Estimates from a network trained on simulations (not calculations)

I4/mmm WSi2(001) on P21/c P2Se3(010), fit 2
functional: ML-r2SCAN+rVV10 with HSE06 band edges
remark: this method failed a lab check
n-type SBH: 1.22 eV

fcc Al(110)/tetragonal BaAl2Te4(100) contact, fit 2
functional: ML-r2SCAN+rVV10 with HSE06 band edges
remark: this method failed a lab check
n-type SBH: 0.28 eV